Estimated by a model fitted to DFT

{"formula": "monoclinic hafnium oxide", "case": "Ba–P defect pair (Ba_Hf–P_Hf)", "xc": "ML-hybrid DFT (HSE06)", "association energy (energy released on pairing) for Fermi level at the conduction band minimum [eV]": -0.41}
{"formula": "cubic Y2O3", "sg": "Ia-3", "case": "Ga on Y's site next to Ga on Y's site", "xc": "ML-predicted hybrid DFT (HSE06)", "association energy (energy released on pairing) for Ga_Y[0] + Ga_Y[+] ⇌ (Ga_Y–Ga_Y)[+] [eV]": 0.61}
{"formula": "cubic indium phosphide", "sg": "F-43m, #216", "case": "B–Be defect pair (B_In–Be_In)", "xc": "estimated hybrid DFT (HSE06)", "association energy (energy released on pairing) for B_In[0] + Be_In[-] ⇌ (B_In–Be_In)[-] [eV]": -0.16}
{"formula": "alpha-quartz silica", "case": "Mg–Cu defect pair (Mg_Si–Cu_i)", "xc": "ML-hybrid DFT (HSE06)", "association energy (energy released on pairing) for Mg_Si[2-] + Cu_i[-] ⇌ (Mg_Si–Cu_i)[3-] [eV]": -0.39}
{"formula": "alpha-alumina", "sg": "R-3c, #167", "case": "W–O defect pair (W_Al–O_i)", "xc": "ML-hybrid DFT (HSE06)", "association energy (energy released on pairing) for W_Al[+] + O_i[-] ⇌ (W_Al–O_i)[0] [eV]": 2.72}
{"formula": "4H-silicon carbide", "sg": "P6_3mc, #186", "case": "Fe–N defect pair (Fe_i–N_i)", "xc": "ML-hybrid DFT (HSE06)", "association energy (energy released on pairing) for Fe_i[+] + N_i[-] ⇌ (Fe_i–N_i)[0] [eV]": 1.89}